{"formula": "CaO", "sg": "Fm-3m, No. 225", "case": "H at an interstitial site (H_i)", "xc": "an ML model of the study of a defect (r2SCAN, against HSE06's band edges)", "remark": "further charges may be stable", "ΔHf of the defect at EF = E_VBM + Eg/2 in its most favorable growth limit [eV]": 1.7}